Machine-learning estimates, not calculations

{"formula": "rock-salt MgO", "case": "Ti on Mg's site next to interstitial N", "xc": "ML-predicted HSE06", "remark": "shallow levels aren't counted", "transition level above valence band (+1/0) [eV]": 3.58}
{"formula": "diamond", "case": "F interstitial paired with a single S atom replacing C at nearest-neighbour distance", "xc": "ML-estimated HSE06", "stabilization energy of the pair in S_C(0) + F_i(-1) → S_C–F_i(-1) [eV]": 1.03}
{"formula": "ZnO", "sg": "P63mc", "case": "N hopping via vacancies, wurtzite, on O's site, paired with a vacancy of O, charge +3", "xc": "ML-r2SCAN", "diffusion barrier [eV]": 1.41}
{"formula": "ceria (CeO2)", "sg": "Fm-3m", "case": "complex of a vacant O site and one C atom in place of a host Ce atom at nearest-neighbour separation", "xc": "ML-estimated HSE06", "remark": "shallow levels aren't counted", "transition level above valence band (-2/-3) [eV]": 3.35}
{"formula": "diamond cubic Si", "sg": "Fd-3m", "case": "Na in an interstitial position complexed with vanadium in an interstitial position", "xc": "ML-predicted HSE06", "remark": "shallow levels aren't counted", "donor level (+1/0) above Ev [eV]": 0.92}
{"formula": "BN", "case": "interstitially diffusing Ru carrying total charge +1, hexagonal", "xc": "ML-estimated HSE06", "energy barrier for diffusion (excluding formation) [eV]": 0.53}
{"formula": "bixbyite Y2O3", "case": "boron atom occupying an yttrium site next to chlorine at an oxygen site", "xc": "surrogate HSE06", "binding energy with pair and constituents neutral [eV]": 1.86}
{"formula": "Ga2O3", "case": "+1 state of the P interstitial, β-phase", "xc": "ML-predicted r2SCAN", "kinetic barrier to long-range diffusion [eV]": 0.81}
{"formula": "4H-SiC", "sg": "P63mc", "case": "complex of substitutional Ge on the Si site and substitutional In on the Si site at nearest-neighbour separation", "xc": "ML-HSE06", "remark": "shallow levels aren't counted", "transition level above valence band (0/-1) [eV]": 0.38}
{"formula": "monoclinic HfO2", "case": "nearest-neighbor pair of Nb substituting for Hf and substitutional Nb on the Hf sublattice", "xc": "ML-HSE06", "remark": "shallow levels aren't counted", "ε(0/-1) referenced to the valence band edge [eV]": 4.45}
{"formula": "bulk 2H-WS2", "case": "Re substituting for W adjacent to interstitial Ni", "xc": "ML-HSE06", "pair binding energy at total charge +1 [eV]": -0.07}
{"formula": "rutile TiO2", "sg": "P42/mnm", "case": "I on O's site next to Li on Ti's site", "xc": "surrogate HSE06", "binding energy (attraction positive) for I_O(+1) + Li_Ti(-3) → I_O–Li_Ti(-2) [eV]": 0.72}